Q: What does ML-HSE give for Br on O's site in GaBiO3 (C2/m) (remark: further charges may be stable)?
A: The charge-state transition level (+1/0) referenced to the VBM is 3.1 eV.

Q: What does ML-RPBE give for the (10-10) surface of Sr2Pd5NbN8 (P-3m1)?
A: The energy of adsorption of OH (GGA-RPBE) is -0.5 eV.